Task: estimate the ML-HSE06 + SOC result for ZnₓCd₁₋ₓTe (x = 0.0625)/InₓAl₁₋ₓSb (x = 0.8125), strained to In₀.₃₇₅Al₀.₆₂₅Sb (110) (remark: this method failed a lab check).
Answer: hole barrier from the first layer into the second -0.67 eV

Q: What does ML-HSE06 + SOC give for In₀.₂₅Al₀.₃₁₂₅Ga₀.₄₃₇₅As₀.₆₈₇₅Sb₀.₃₁₂₅/Cd₀.₉₃₇₅Mg₀.₀₆₂₅S₀.₉₃₇₅Te₀.₀₆₂₅, strained to GaAs (001) (remark: this method failed a lab check)?
A: The hole barrier from the first layer into the second is 1.49 eV.

Q: What does ML-HSE06 + SOC give for Al₀.₅Ga₀.₅As₀.₈₇₅P₀.₁₂₅/Si, strained to Ge (001) (remark: this method failed a lab check)?
A: The hole barrier from the first layer into the second is -0.22 eV.

Task: estimate the ML-HSE06 + SOC result for In₀.₃₇₅Al₀.₃₇₅Ga₀.₂₅P₀.₉₃₇₅Sb₀.₀₆₂₅/AlAs, strained to Ge (110) (remark: this method failed a lab check).
Answer: hole barrier from the first layer into the second 0.11 eV

Q: What does ML-HSE06 + SOC give for AlSb/Al0.5Ga0.5As0.4375Sb0.5625 on GaSb(001) (remark: this method failed a lab check)?
A: The hole barrier from the first layer into the second is -0.10 eV.

Task: estimate the ML-HSE06 + SOC result for Si₁₋ₓGeₓ (x = 0.875)/AlAs₁₋ₓSbₓ (x = 0.125), strained to GaAs (110) (remark: this method failed a lab check).
Answer: hole barrier from the first layer into the second 0.87 eV

Task: estimate the ML-HSE06 + SOC result for InₓGa₁₋ₓAs (x = 0.9375)/AlₓGa₁₋ₓP (x = 0.375), strained to InAs (001) (remark: this method failed a lab check).
Answer: hole barrier from the first layer into the second 0.04 eV

Task: estimate the ML-HSE06 + SOC result for Si0.65625Ge0.21875Sn0.125/Si0.25Ge0.75 on Si0.34375Ge0.65625(001) (remark: this method failed a lab check).
Answer: hole barrier from the first layer into the second -0.11 eV

Q: What does ML-HSE06 + SOC give for In₀.₄₃₇₅Al₀.₃₇₅Ga₀.₁₈₇₅As₀.₃₇₅Sb₀.₆₂₅/AlSb, strained to In₀.₂₅Al₀.₇₅Sb (001) (remark: this method failed a lab check)?
A: The hole barrier from the first layer into the second is 0.14 eV.

Q: What does ML-HSE06 + SOC give for In₀.₀₆₂₅Ga₀.₉₃₇₅As₀.₆₈₇₅Sb₀.₃₁₂₅/In₀.₃₁₂₅Al₀.₆₈₇₅As₀.₅₆₂₅Sb₀.₄₃₇₅, strained to InP (110) (remark: this method failed a lab check)?
A: The hole barrier from the first layer into the second is 0.14 eV.

Q: What does ML-HSE06 + SOC give for InₓGa₁₋ₓAs (x = 0.875)/AlₓGa₁₋ₓSb (x = 0.3125), strained to GaSb (001) (remark: this method failed a lab check)?
A: The hole barrier from the first layer into the second is -0.41 eV.

Q: What does ML-HSE06 + SOC give for Si/Si₁₋ₓGeₓ (x = 0.90625), strained to Si₀.₂₅Ge₀.₇₅ (001) (remark: this method failed a lab check)?
A: The hole barrier from the first layer into the second is -0.56 eV.

Q: What does ML-HSE06 + SOC give for Si/ZnS₁₋ₓSeₓ (x = 0.75), strained to ZnSe (110) (remark: this method failed a lab check)?
A: The hole barrier from the first layer into the second is 0.99 eV.

Q: What does ML-HSE06 + SOC give for InₓAl₁₋ₓN (x = 0.1875)/InₓGa₁₋ₓN (x = 0.1875), strained to ZnO (0001) (remark: this method failed a lab check)?
A: The hole barrier from the first layer into the second is -0.48 eV.

Q: What does ML-HSE06 + SOC give for InAs/In0.0625Ga0.9375As on InAs(110) (remark: this method failed a lab check)?
A: The hole barrier from the first layer into the second is -0.26 eV.

Q: What does ML-HSE06 + SOC give for In₀.₅Al₀.₃₁₂₅Ga₀.₁₈₇₅As/InₓAl₁₋ₓAs (x = 0.8125), strained to InP (001) (remark: this method failed a lab check)?
A: The hole barrier from the first layer into the second is -0.15 eV.